Machine-learning estimates, not calculations

{"compound": "wurtzite AlN", "system": "iron in place of one aluminum atom next to a V_N vacancy", "method": "ML-predicted HSE06", "pair binding energy (Fe_Al(0) + v_N(+3) → Fe_Al–v_N(+3)) [eV]": 0.33}
{"compound": "zinc-blende InP", "space_group": "F-43m", "system": "W on In's site next to interstitial Cl", "method": "ML-HSE06", "charge-conserving binding energy for W_In(+1) + Cl_i(+1) → W_In–Cl_i(+2) [eV]": 0.79}
{"compound": "A-type La2O3", "system": "phosphorus substituting for oxygen beside carbon replacing a lanthanum atom", "method": "ML-HSE06", "association energy for C_La(-3) + P_O(-1) → C_La–P_O(-4) [eV]": 1.77}
{"compound": "rutile GeO2", "system": "fluorine interstitial beside a N_O substitution", "method": "surrogate HSE06", "binding energy (positive if they attract) (between neutral defects) [eV]": 0.62}
{"compound": "cubic Y2O3", "space_group": "Ia-3", "system": "first-neighbour pair formed by Ca occupying one Y site and the Ti_Y substitutional defect", "method": "ML-estimated HSE06", "charge-conserving binding energy for Ca_Y(0) + Ti_Y(+1) → Ca_Y–Ti_Y(+1) [eV]": 0.44}
{"compound": "quartz (SiO2)", "space_group": "P3221", "system": "substitutional arsenic on the silicon sublattice paired with a lithium atom at an interstitial site", "method": "surrogate HSE06", "binding energy for all-neutral constituents [eV]": 4.89}
{"compound": "germanium", "system": "interstitial F atom in the first coordination shell of the Mn interstitial", "method": "ML-estimated HSE06", "binding energy (positive if they attract) (between neutral defects) [eV]": 1.36}
{"compound": "β-Si3N4", "space_group": "P63/m", "system": "Si at a N site paired with a Sn atom occupying a Si site", "method": "ML-predicted HSE06", "complex binding energy, Si_N(+2) + Sn_Si(0) → Si_N–Sn_Si(+2) [eV]": 2}
{"compound": "bixbyite In2O3", "system": "As on O's site next to S on O's site", "method": "ML-estimated HSE06", "binding energy (positive if they attract) (As_O(+1) + S_O(0) → As_O–S_O(+1)) [eV]": 1.09}
{"compound": "zinc-blende SiC", "system": "single F interstitial with Cl on the C sublattice as its nearest neighbour", "method": "ML-estimated HSE06", "fixed-charge binding energy for Cl_C(+3) + F_i(-1) → Cl_C–F_i(+2) [eV]": 2.05}
{"compound": "HfO2", "space_group": "Pca21", "system": "complex of a fluorine interstitial and an extra, interstitial potassium atom", "method": "surrogate HSE06", "energy gain upon F_i(-1) + K_i(-1) → F_i–K_i(-2) [eV]": 0.42}
{"compound": "wurtzite ZnO", "space_group": "P63mc", "system": "Li on Zn's site next to interstitial vanadium (V, which isn't a vacancy)", "method": "ML-predicted hybrid DFT (HSE06)", "binding energy (positive if they attract) (Fermi level at mid-gap) [eV]": 2.26}
{"compound": "c-Si", "system": "substitutional Ge on the Si sublattice next to a Cl interstitial", "method": "ML-HSE06", "fixed-charge binding energy (q = 0) [eV]": -0.05}
{"compound": "zinc-blende SiGe", "system": "nearest-neighbour configuration of the Zn_Si substitutional defect and the Ni_i defect, an ordered alloy", "method": "ML-predicted HSE06", "binding energy for E_F pinned at mid-gap [eV]": 0.51}
{"compound": "bulk hexagonal BN", "system": "As_B-C_B complex", "method": "estimated HSE06", "charge-neutral pair binding energy [eV]": 0.42}
{"compound": "C", "space_group": "Fd-3m", "system": "nearest-neighbor pair of Bi in place of one C atom and As in place of one C atom", "method": "estimated HSE06", "binding energy (positive if they attract) (Fermi level at the conduction band's bottom) [eV]": 0.87}
{"compound": "β-Ga2O3", "system": "substitutional Se on the O site directly beside the Re-on-Ga substitution", "method": "ML-HSE06", "binding energy (positive if they attract) (Re_Ga(+2) + Se_O(0) → Re_Ga–Se_O(+2)) [eV]": -0.01}
{"compound": "zinc-blende GaP", "system": "Be on Ga's site next to interstitial N", "method": "ML-HSE06", "binding energy (positive if they attract) (Be_Ga(-1) + N_i(0) → Be_Ga–N_i(-1)) [eV]": 0.49}
{"compound": "sapphire (Al2O3)", "system": "In_Al-N_O complex", "method": "ML-estimated HSE06", "binding energy of the pair in charge state 0 [eV]": 0.15}
{"compound": "HfSiO4", "space_group": "I41/amd", "system": "F on O's site next to interstitial Co", "method": "ML-estimated HSE06", "binding energy for all-neutral constituents [eV]": 2.29}
{"compound": "HfZrO4", "space_group": "Pc", "system": "nearest-neighbor pair of an extra, interstitial H atom and As at a Hf site, an ordered alloy", "method": "estimated HSE06", "binding energy (positive if they attract) (As_Hf(+1) + H_i(+1) → As_Hf–H_i(+2)) [eV]": 0.3}
{"compound": "crystalline InGaZnO4, with Ga and Zn ordered in rows", "system": "Al atom occupying a Zn site paired with interstitial Cr", "method": "estimated HSE06", "fixed-charge binding energy (q = +3) [eV]": -0.78}
{"compound": "c-BAs", "system": "complex of the P_B substitutional defect and substitutional Hf on the B site at nearest-neighbour separation", "method": "estimated HSE06", "pair binding energy at total charge +1 [eV]": 0.29}
{"compound": "periclase (MgO)", "system": "first-neighbour pair formed by Ga on the Mg sublattice and the P-on-Mg substitution", "method": "ML-predicted HSE06", "defect-pair binding energy for Ga_Mg(-1) + P_Mg(-1) → Ga_Mg–P_Mg(-2) [eV]": 1.38}
{"compound": "zinc-blende GaSb", "system": "B_Ga substitutional defect paired with Ca on the Ga sublattice at nearest-neighbour distance", "method": "surrogate HSE06", "binding energy for B_Ga(0) + Ca_Ga(-1) → B_Ga–Ca_Ga(-1) [eV]": 0.19}
{"compound": "zinc-blende GaAs", "system": "Li occupying one Ga site as a nearest neighbour of an interstitial H atom", "method": "ML-estimated HSE06", "binding energy associated with Li_Ga(-2) + H_i(+1) → Li_Ga–H_i(-1) [eV]": 1.35}
{"compound": "litharge-type SnO", "system": "carbon at an oxygen site paired with a rhenium atom occupying a tin site", "method": "ML-estimated HSE06", "charge-conserving binding energy for C_O(0) + Re_Sn(+1) → C_O–Re_Sn(+1) [eV]": 0.68}
{"compound": "2H-MoS2", "space_group": "P63/mmc", "system": "Fe-on-Mo substitution in the first coordination shell of Re on the Mo sublattice", "method": "estimated HSE06", "binding energy (positive if they attract) (Fe_Mo(0) + Re_Mo(+1) → Fe_Mo–Re_Mo(+1)) [eV]": -0.09}
{"compound": "2H-WS2", "space_group": "P63/mmc", "system": "Y_W-Be_i complex", "method": "surrogate HSE06", "neutral binding energy [eV]": 3.24}
{"compound": "bulk 2H-WSe2", "system": "Cr_i interstitial next to an extra, interstitial selenium atom", "method": "ML-HSE06", "binding energy (positive if they attract) (between neutral defects) [eV]": 0.49}
{"compound": "wurtzite GaN", "system": "single Na interstitial adjacent to Re at a site normally held by Ga", "method": "estimated HSE06", "complex binding energy with E_F at the valence band's top [eV]": -1.41}
{"compound": "zinc-blende ZnTe", "system": "Zr_Zn substitution beside a P atom occupying a Zn site", "method": "ML-HSE06", "binding energy (positive if they attract) (P_Zn(-1) + Zr_Zn(+2) → P_Zn–Zr_Zn(+1)) [eV]": 0.93}